Machine-learning estimates, not calculations

{"formula": "Ti₃AlC₂(0001) on top of NdTe(100)", "xc": "surrogate r2SCAN+rVV10", "work of interfacial separation [J m-2]": 2.1}
{"formula": "Ti-terminated Ti₅Si₃(0001) (Mn5Si3 structure)–Pd(001) interface", "xc": "surrogate r2SCAN+rVV10", "remark": "this method has passed no lab check, and failed one on pairs that react", "work of separation (WoS) [J m-2]": 4.89}
{"formula": "VSi₂(0001) (C40 structure)–Ti(0001) interface", "xc": "surrogate r2SCAN+rVV10", "remark": "this method has passed no lab check, and failed one on pairs that react", "work of separation (WoS) [J m-2]": 4.67}
{"formula": "Fd-3m YPt2(110) on F-43m CuBr(110)", "xc": "surrogate r2SCAN+rVV10", "remark": "this method failed a lab check: work of separation", "work of interfacial separation [J m-2]": 1.43}